According to ML-r²SCAN, Ti9Al15Cr21Ir (Pm) has a bulk modulus of 106 GPa.

At the ML-r²SCAN level, Th6ZnGa3Co4 (Immm) shows a bulk modulus of 90 GPa.

At the ML-GGA-PBEsol level, Sc2IrAuC (No. 123) shows a bulk modulus of 164 GPa.

At the ML-r²SCAN level, Na2InBO4 (No. 82) shows a bulk modulus of 92 GPa.